Neural-network predictions for known or invented materials:

* orthorhombic KTi₁₂Nb₄Os₄O₁₆ (space group Cmme): ML-r2SCAN formation energy per atom -2.45 eV atom⁻¹
* trigonal La₃MgMn₁₂NiIr₄ (space group P3̄m1): ML-r2SCAN estimated band-gap energy 0.00 eV